Approximate values: calculated results with some random noise added.

When N on O's site next to Sn on In's site in InGaZnO4 (P2/m, an ordered alloy) is treated with approximate r2SCAN meta-GGA, the lowest energy found relative to the nearest pair (charge 0, 3.99 Å apart) is about 0.06 eV.
The approximate r2SCAN meta-GGA value of the lowest energy found relative to the nearest pair (charge +3, 4.0 Å apart) for the (Hf_Y–Va_O) defect complex in bixbyite yttrium oxide is 0.2 eV.
Density functional theory with approximate r2SCAN meta-GGA puts the lowest energy found relative to the nearest pair (charge -2, 5.68 Å apart) for the (Ga_Ge–In_Ge) defect complex in α-germanium at about -0.42 eV.
In the approximate r2SCAN meta-GGA description of F on O's site next to Y on Hf's site in HfZrO4 (Pc, an ordered alloy), the lowest energy found relative to the nearest pair (charge 0, 4.77 Å apart) is 0.45 eV.
